VIr$_2$Al$_8$ [C2/m] was studied in ML-r2SCAN, where its K$_0$ equals 146 GPa. A N vacancy defect in MgGa$_2$GeN$_4$ [I$\bar{4}$2m] was studied in ML-HSE06 (remark: further charges may be stable), where its (1+/0) level relative to the valence band maximum equals 2.94 eV. Mg$_4$BSbS$_4$ (100) [Pmn2$_1$] was studied in ML-r2SCAN, where its γ$_{surf}$ equals 0.54 J m-2. Y$_2$AsO$_5$ [P4/n] was studied in ML-r2SCAN, where its K$_0$ equals 129 GPa. Rh3Ga [Cmcm] was studied in ML-r2SCAN, where its unscreened plasma frequency equals 3.68 eV. AlZn$_2$Ag$_3$ (103) [Cm] was studied in ML-r2SCAN, where its vacuum work function equals 4.44 eV. Within ML-r2SCAN, SrZn$_{16}$In$_2$S$_{20}$ (102) [I$\bar{4}$2m] is found to have a γ$_{surf}$ of 0.52 J m-2. Within ML-r²SCAN with HSE06's shift, amorphous B54Si46 oxynitride with 46% N (remark: a learned potential made the glass; this method failed a lab check) is found to have an estimated Tauc band gap of 5.01 eV. Within an ML model of a dielectric-dependent hybrid+SOC, the interface of LaY$_{0.25}$Sc$_{0.75}$O$_3$ with LaScO$_3$, strained to PbHfO$_3$ (001) (remark: this method failed a lab check) is found to have a VBO (first layer − the second layer) of -0.02 eV. Within ML-HSE06+SOC, the interface of GaN with In$_{0.125}$Al$_{0.5}$Ga$_{0.375}$N, strained to AlN (0001) (remark: this method failed a lab check) is found to have a VBO (first layer − the second layer) of 0.17 eV. Er5EuGe3 [P63/mcm] was studied in ML-r2SCAN, where its heat of formation equals -0.73 eV/atom. Within ML-r2SCAN, Hg$_2$B$_3$ (10$\bar{1}$0) [P6$_3$/mmc] is found to have a r2SCAN-calculated adsorption energy E$_{ads}$ for NH$_3$ of -1.00 eV.